According to ML-HSE06, calcium wolframate in P2/c has a low-frequency dielectric constant of 13.2.

According to ML-r2SCAN+rVV10, Sn2BiTe4(10-17) in R-3m has a surface formation energy of 0.33 J m-2.

According to ML-r2SCAN+U, MgCrP2O7 in P21/c (at T = 300 K) has a monoisotopic lattice thermal conductivity of 4.5 W/(m·K).

At the ML-HSE06 level, As46Si7Te47 glass (remark: a learned potential made the glass) shows an estimated E_gap (excl. tail states) of 1.45 eV.

At the ML-PBEsol level, K4Ba4FePt in P-4 shows a room-temperature resistivity of 43.5 μΩ-cm.

At the ML-HSE06 level, Cr3CoTeAsO12 in P3m1 shows an estimated band gap E_g of 2.52 eV.

At the ML-r2SCAN+rVV10 level, Au2Ga in I4/mmm shows an estimated band gap E_g of 0.00 eV.

According to ML-r2SCAN+rVV10, amorphous Zn43Cu29Ti22In6 oxide (remark: a learned potential made the glass) has a Young's modulus E of 92 GPa.

According to an ML model of a dielectric-dependent hybrid+SOC, the β-(AlxGa1−x)2O3 (x = 0.75)/β-(AlxIn1−x)2O3 (x = 0.75) interface, (−201) orientation, at the in-plane lattice constant of β-AlIn0.25Ga0.75O3 (remark: this method failed a lab check) has a valence band offset of the first layer with respect to the second layer of -0.35 eV.

At the ML-r2SCAN+rVV10 with HSE06 band edges level, CuAu(101) on MgCO3(10−14) (calcite structure) shows a Schottky barrier Φ_n of 3.09 eV.

According to ML-HSE06, the (001) surface of NaLi2Fe(CO3)(PO4) in P-1 (from the bulk band edges) has an ionization potential (IP) of 5.14 eV.

At the ML-r2SCAN level, zinc sulfide (001) covered by VPt3 shows a specific interface energy γ_i of 1.33 J m-2.

According to ML-r2SCAN, Pb4BaF10 in R-3m has an estimated band gap E_g of 4.86 eV.

According to ML-r2SCAN, the (20-1) surface of Bi3Pd7P4 in C2/m has a surface formation energy of 0.61 J m-2.

At the ML-r2SCAN+rVV10 with HSE06 band edges level, the tetragonal germanium dioxide (100)/cesium tellurium chloride (110) heterojunction shows a valence band offset of the film with respect to the substrate of -1.81 eV.

According to ML-r2SCAN with HSE06's shift, 69.3ZrO2–30.7Li2O glass (mol%) (remark: a learned potential made the glass; this method failed a lab check) has an estimated Tauc gap of 5.22 eV.

At the ML-r2SCAN level, Zr2N2S in Pmn21 shows an electron effective mass m* of 0.62 m_e.

According to ML-r2SCAN+U, MnUO4 in Pca21 has a K_0 of 125 GPa.

At the ML-r2SCAN+rVV10 level, Mg0.58Zn0.35Si0.07O0.977N0.062 glass (remark: a learned potential made the glass) shows a mass per unit volume of 3.80 g/cm^3.

At the ML-r2SCAN with hybrid band edges level, the amorphous B0.7Pr0.3O1.5–gallium nitride interface (remark: a learned potential made the glass; this method failed a lab check; 4f levels left out) shows a conduction band discontinuity (insulator relative to the semiconductor) of 3.23 eV.

According to ML-HSE06, calcium incorporated on the barium sublattice (Ca(Ba)) in barium metasilicate in C2/c (remark: further charges may be stable) has an acceptor level (-/0) above E_v of 6.00 eV.

At the ML-r2SCAN with HSE06's shift level, 78.9HfO2–14.3Al2O3–6.9TiO2 glass (mol%) (remark: a learned potential made the glass; this method failed a lab check) shows an estimated Tauc gap of 4.48 eV.

According to ML-r2SCAN+U+rVV10, TiSiPoMo2SeO12(02-1) in P-1 has a surface formation energy of 0.53 J m-2.

According to ML-r2SCAN+rVV10, 35.1La2O3–50HfO2–14.9ZrO2 glass (mol%) (remark: a learned potential made the glass) has an energy of formation of -3.76 eV atom⁻¹.

According to ML-HSE06, the (10-11) surface of NaTlRuF6 in P312 (from the bulk band edges) has an ionization potential (IP) of 6.92 eV.

At the ML-HSE06+SOC level, the AlxGa1−xSb (x = 0.375)/aluminum antimonide interface, (001) orientation, at the in-plane lattice constant of In0.5Ga0.5Sb (remark: this method failed a lab check) shows a conduction band offset of the second layer with respect to the first layer of 0.30 eV.

At the ML-r2SCAN level, the (112) surface of ZrFeGa in Pnma shows a vacuum work function of 4.16 eV.

At the ML-r2SCAN level, amorphous SiO2/HfO2 with an oxide layer of 75% Pm and 25% Sc (remark: a learned potential made the glass; this method failed a lab check; the HfO2 is largely crystalline) shows a Vth change of -0.469 V.

At the ML-r2SCAN+rVV10 with HSE06 band edges level, nitrogen incorporated on the tellurium sublattice (N(Te)) in Mg3HgTe4 in P-43m (remark: further charges may be stable) shows an acceptor level (-/0) above E_v of 0.29 eV.

According to ML-r2SCAN+rVV10, Cr3TlAs(111) in P4/nmm has a surface formation energy of 1.06 J m-2.

According to ML-r2SCAN+rVV10 with HSE06 band edges, antisite sulfur on the bismuth sublattice (S(Bi)) in Bi2Te2S in R-3m (remark: further charges may be stable) has an acceptor level (-/0) above E_v of 0.35 eV.

According to ML-r2SCAN, Ta4Pt3Te6S8(010) in P-3 has a surface formation energy of 0.16 J m-2.